# Surrogate-model predictions for known or invented materials (not first-principles results)

ML-r²SCAN+rVV10 with HSE06 band edges run on CuInO₂(11-20) [R-3m]/ZnTe(110) [F-43m] interface finished: valence offset (film less substrate) = -0.69 eV
ML-r²SCAN+rVV10 with HSE06 band edges run on VFeSb(110) [F-43m]/MgTiO₃(0001) [R-3] interface finished: valence offset (film less substrate) = 3.72 eV
ML-r²SCAN+rVV10 with HSE06 band edges run on KLaO₂(10-14) [R-3m]/SrBiO₃(10-1) [P2₁/c] interface finished: valence offset (film less substrate) = -0.91 eV
ML-r²SCAN+rVV10 with HSE06 band edges run on Pca21 PtGeSe(010) on Fm-3m Mg2Ge(110), fit 2 finished: valence offset (film less substrate) = -0.39 eV
ML-r²SCAN+rVV10 with HSE06 band edges run on Cr₂O₃(0001) [R-3c]/InP(110) [F-43m] interface finished: valence offset (film less substrate) = -1.39 eV
ML-r²SCAN+rVV10 with HSE06 band edges run on InOF(101) [Fddd]/CuInSe₂(110) [I-42d] interface finished: valence offset (film less substrate) = -2.77 eV
ML-r²SCAN+rVV10 with HSE06 band edges run on GeO₂(10-10) [P3₁21]/BaS(100) [Fm-3m] interface finished: valence offset (film less substrate) = -2.14 eV
ML-r²SCAN+rVV10 with HSE06 band edges run on P63mc GaN(10-10) on I4/m CsAgO(100) finished: valence offset (film less substrate) = -0.24 eV
ML-r²SCAN+rVV10 with HSE06 band edges run on BN(110) [F-43m]/GdScO₃(110) [Pnma] interface (remark: 4f levels left out) finished: valence offset (film less substrate) = 1.11 eV
ML-r²SCAN+rVV10 with HSE06 band edges run on Fm-3m K2S(111) on I41/a BaMoO4(112) finished: valence offset (film less substrate) = 3.19 eV
ML-r²SCAN+rVV10 with HSE06 band edges run on P63mc InN(0001)A on R-3c Al2O3(0001) finished: valence offset (film less substrate) = 2.00 eV
ML-r²SCAN+rVV10 with HSE06 band edges run on P63mc InN(10-10) on R-3m CdCN2(11-20) finished: valence offset (film less substrate) = 0.13 eV
ML-r²SCAN+rVV10 with HSE06 band edges run on Sr₂GeSe₄(010) [Ama2]/CuBSe₂(110) [I-42d] interface finished: valence offset (film less substrate) = -0.22 eV
ML-r²SCAN+rVV10 with HSE06 band edges run on Sr₃P₂O₈(0001) [R-3m]/BaBiO₃(20-1) [C2/m] interface finished: valence offset (film less substrate) = -2.36 eV
ML-r²SCAN+rVV10 with HSE06 band edges run on BaF₂(110) [Fm-3m]/BeF₂(10-10) [P3₁21] interface finished: valence offset (film less substrate) = 1.80 eV
ML-r²SCAN+rVV10 with HSE06 band edges run on R-3m B(11-20) on I23 Bi12GeO20(110) finished: valence offset (film less substrate) = 2.68 eV